The following values are all machine-learning estimates of the named functional's results, rather than calculations or measurements. Some random noise has been added.

Entry for an interface between TaB (relaxed from COD 2310099) and SiGe(110) containing substitutional As on the Si site (remark: an idealized interface): ML-predicted DFT (r2SCAN) segregation energy per dopant atom = -0.9 eV.
The ML-predicted DFT (r2SCAN) segregation energy (final minus initial energy as the dopant leaves the semiconductor interior for the best interface site) for In substituting for Si at the interface of Si(001) with an overlayer of a-HfSiO4 (remark: an idealized interface; a learned potential made the glass) is -0.15 eV.
The table lists the ML-predicted DFT (r2SCAN) bulk-to-interface transfer energy (dopant energy at the best interface site minus that in the semiconductor) for an interface between a-Ga2O3 and Si(001) containing the Ga_Si substitutional defect (remark: an idealized interface; a learned potential made the glass) as 0.1 eV.
The segregation energy that ML-predicted DFT (r2SCAN) assigns to one Hf atom in an interstitial position placed at the Ti5Si3 (Mn5Si3 type)-on-Ge(001) interface (remark: an idealized interface) is about -2.41 eV.
Note on Sb on the Si sublattice at the boundary between Si(110) and a film of Ni2Ge (remark: an idealized interface): bulk-to-interface segregation energy with ML-predicted DFT (r2SCAN) is about -1.0 eV.
For reference, the ML-predicted DFT (r2SCAN) interface segregation energy for one Cu atom in an interstitial position at the interface that Si(111) forms with CrGe (remark: an idealized interface) is -0.53 eV.
The ML-predicted DFT (r2SCAN) value of the interfacial segregation energy for a single Te atom replacing Si located at the Si(110)/Ni3B boundary (remark: an idealized interface) is about -2.04 eV.
The ML-predicted DFT (r2SCAN) prediction for the interfacial segregation energy (energy at the preferred interface site, taking the semiconductor interior as zero) of the RhTe2 (relaxed from COD 1538719)/Ge(110) interface with an extra vanadium atom between lattice sites (remark: an idealized interface) is about -2.85 eV.
